# Predictions of a model fitted to DFT (not simulated directly)

ML-r2SCAN gives Ni7In4NbSrGe (C2/m) a density of states at the Fermi level of 0.586 per eV per atom.

ML-r2SCAN predicts that Ag10SbPS10 (R-3m) has a minimum lattice thermal conductivity of 0.531 W m-1 K-1.

ML-r2SCAN predicts that IrCo2Al12TiSr10 (P4/mmm) has a spin polarization of the current of 1 %.

ML-r²SCAN shifted to the HSE06 gap with spin–orbit coupling gives BiBa2F7 (C2/c) a photovoltaic efficiency limit of a 0.5 μm film from direct optical transitions of 0.0 %.

ML-r2SCAN gives FeCoCu11Ni10 (P4/mmm) a Js of 0.445 T.

ML-r2SCAN gives slawsonite (Al2SrSi2O8) (temperature: 300 K) a frequency below which phonons contribute 50% of κL of 55.0 1/cm.

ML-r²SCAN+U and HSE06 predicts that SbNiO5As (P-1) has an absolute infrared intensity of the most intense band of 877 km/mol.

ML-HSE06 gives Si at the Ga position (Si_Ga) in GaN (P6_3mc) (remark: further charges may be stable) a (+/0) CTL below the CBM of 0.01 eV.

ML-r²SCAN+rVV10 predicts that Nd5As2Se10Br (C2/m) has a volume per atom of 26.6 A^3/atom.

ML-r²SCAN+U gives Ba7Mn8Ir2O10F23 (Cmmm) a Fermi-level spin polarization of 100 %.

ML-r²SCAN+rVV10 gives amorphous C62N38 at 2.607 g/cm³ (remark: a learned potential made the glass; the potential biases the coordination) a mean coordination number (MCN) of 2.8.

ML-r2SCAN predicts that Pt9TiHf2 (P4/mmm) has a bare intraband plasma frequency ħω_p of 1.98 eV.

ML-r²SCAN+rVV10 predicts that AlNiBa2 (R3m) has a volume per atom of 36.0 A^3/atom.

ML-r²SCAN shifted to the HSE06 gap gives CaHf(AsO4)2 (C2/m) an E_onset (direct absorption, α = 1/μm) of 6.01 eV.

ML-r²SCAN shifted to the HSE06 gap gives HfNdO2N (I2_12_12_1) a birefringence at 589 nm of 0.142.

ML-r²SCAN shifted to the HSE06 gap predicts that CaEuO2H2Br2 (P3m1) has an ordinary index no at 589 nm (E ⊥ c) of 1.82.